# ML estimates for possibly hypothetical materials (not first-principles results)

compound & method & free energy change per solute atom on segregation from the bulk to grain boundaries [eV] \\
\hline
W with Ba in solid solution (800 K) & ML-r2SCAN & -3.06 \\
Ir with Br in solid solution (900 K) & ML-r2SCAN & -1.72 \\
Cu with Mn in solid solution (450 K) & ML-r2SCAN & -0.24 \\
Rh with Sr in solid solution (500 K) & ML-r2SCAN & -1.86 \\
Cu with Se in solid solution (700 K) & ML-r2SCAN & -0.80 \\
Co with Y in solid solution (600 K) & ML-r2SCAN & -1.51 \\
Ni with Be in solid solution (500 K) & ML-r2SCAN & -0.39 \\
Ca in Co at 750 K & ML-r2SCAN & -1.47 \\
Ag with Zr in solid solution (600 K) & ML-r2SCAN & -0.14 \\
Ti with Pd in solid solution (900 K) & ML-r2SCAN & -0.32 \\
Cu with S in solid solution (750 K) & ML-r2SCAN & -0.95 \\
Al with Te in solid solution (700 K) & ML-r2SCAN & -1.08 \\
Ni with Ge in solid solution (550 K) & ML-r2SCAN & -0.38 \\
Sb in Ir at 500 K & ML-r2SCAN & -1.07 \\
Ru with Co in solid solution (600 K) & ML-r2SCAN & -0.33 \\
W with K in solid solution (800 K) & ML-r2SCAN & -2.69 \\